Estimates for ideal, clean interfaces

ZnGa2Se4(100) (I-4) covered by LaRh2(100) (Fd-3m) by estimated r²SCAN+rVV10 (remark: this method failed a lab check: work of separation) -> interface separation energy 2 J/m²
CsN3(101) (I4/mcm) covered by FeSn(10-10) (P6/mmm) by estimated r²SCAN+rVV10 (remark: this method failed a lab check: work of separation) -> interface separation energy 0.49 J/m²
SiO2(01-11) (P3221) covered by Pt(110) (Fm-3m) by estimated r²SCAN+rVV10 (remark: this method failed a lab check: work of separation) -> interface separation energy 1.41 J/m²
CoAl(100) (Pm-3m) covered by VRh3(100) (Pm-3m) by estimated r²SCAN+rVV10 -> interface separation energy 5.52 J/m²
Pm-3m YAg(111) on Pnma PdSi(101) by estimated r²SCAN+rVV10 -> interface separation energy 2.46 J/m²
R-3m Bi(0001) on R-3m KLaTe2(10-11) by estimated r²SCAN+rVV10 (remark: this method failed a lab check: work of separation) -> interface separation energy 0.29 J/m²
WSi2(110)/CuPd(110) interface by estimated r²SCAN+rVV10 (remark: this method has passed no lab check, and failed one on pairs that react) -> work of interfacial separation per unit area 3.88 J/m²
CaCd2Sb2(10-11) (P-3m1) covered by Si2N2O(010) (Cmc21) by estimated r²SCAN+rVV10 -> interface separation energy 1.5 J/m²